{"compound": "(100)-oriented CrCo5 surface", "space_group": "Amm2, orthorhombic", "method": "ML-r²SCAN", "H adsorption energy (r2SCAN) [eV]": -0.84}
{"compound": "MgPt2Si", "space_group": "Imm2, orthorhombic", "method": "ML-r²SCAN", "bulk resistivity at room temperature [uOhm cm]": 18.9}